Surrogate-model predictions

GaInO₄Zn (space group P2/m, No. 10), Si–vacancy defect pair (Si_Zn–V_O), modeled as an ordered alloy
functional: surrogate DFT-HSE06
E_bind (Si_Zn⁺² + V_O⁺² ⇌ (Si_Zn-V_O)⁺⁴, > 0 is attractive): -1.07 eV

fluorite CaF₂, Li–Mg defect pair (Li_Ca–Mg_Ca)
functional: ML-DFT-HSE06
E_bind (neutral defects, > 0 is attractive): 0.37 eV

wurtzite ZnO (space group P63mc), Te on O's site next to interstitial Li
functional: surrogate DFT-HSE06
E_bind (Te_O⁰ + Liᵢ⁺¹ ⇌ (Te_O-Liᵢ)⁺¹, > 0 is attractive): 0.27 eV

Si2N2O (space group Cmc21), Y on Si's site next to interstitial vanadium (V, which isn't a vacancy)
functional: ML-DFT-HSE06
remark: shallow levels aren't counted
(+1/0) CTL above the VBM: 3.16 eV

zircon (O₄SiZr), La–Te defect pair (La_Zr–Te_O)
functional: estimated DFT-HSE06
E_bind (La_Zr⁻¹ + Te_O⁺⁴ ⇌ (La_Zr-Te_O)⁺³, > 0 is attractive): 1.95 eV

h-BN, Ba–Cl defect pair (Ba_B–Cl_N)
functional: surrogate DFT-HSE06
E_bind (Ba_B⁺¹ + Cl_N⁺² ⇌ (Ba_B-Cl_N)⁺³, > 0 is attractive): 0.71 eV

zinc blende SeZn, Cr–O defect pair (Crᵢ–Oᵢ)
functional: surrogate DFT-HSE06
E_bind (E_F at the CBM, > 0 is attractive): 0.37 eV

α-quartz GeO₂ (space group P3₁21, No. 152), diffusion of interstitial N, +1 charge state
functional: ML-estimated DFT-r2SCAN
migration barrier: 1.62 eV

A-type La₂O₃, F–Se defect pair (F_O–Se_O)
functional: ML-DFT-HSE06
E_bind (F_O⁻¹ + Se_O⁰ ⇌ (F_O-Se_O)⁻¹, > 0 is attractive): 0.62 eV

monoclinic Ga₂O₃, Mo–N defect pair (Mo_Ga–N_O)
functional: ML-DFT-HSE06
remark: shallow levels aren't counted
acceptor ionization energy (0/-1): 3.9 eV

β-N₄Si₃, Li–Sr defect pair (Li_Si–Sr_Si)
functional: ML-DFT-HSE06
E_bind (Li_Si⁰ + Sr_Si⁰ ⇌ (Li_Si-Sr_Si)⁰, > 0 is attractive): 2.89 eV

C (space group Fd-3m), S on C's site next to interstitial Ni
functional: ML-predicted DFT-HSE06
remark: shallow levels aren't counted
(+1/0) CTL above the VBM: 2.85 eV